Estimates from a network trained on simulations for possibly hypothetical materials (not calculations).

AgMn(SeO4)2 (P-42c), (110) surface, from the bulk band edges by ML-DFT (r2SCAN) => valence band maximum below the vacuum level 7.50 eV
thallium arsenide (TlAs5) (Pmc21, no. 26), (010) face, from the bulk band edges by ML-hybrid DFT (HSE06) => valence band maximum below the vacuum level 4.67 eV